Surrogate-model predictions

With estimated HSE06, we obtain for As in place of one C atom next to Ge at a Si site in 4H-SiC a complex binding energy for total charge +1 of -0.09 eV.
With surrogate HSE06, we obtain for Mo on Hf's site next to Sn on Hf's site in polar orthorhombic HfO2 (remark: shallow levels aren't counted) a E(-2/-3) − E_VBM of 4.81 eV.
Calculations on the Pd_Si-Ni_i pair in diamond cubic Si in Fd-3m with ML-estimated HSE06 yield a binding energy evaluated at the valence band's top of 0.36 eV.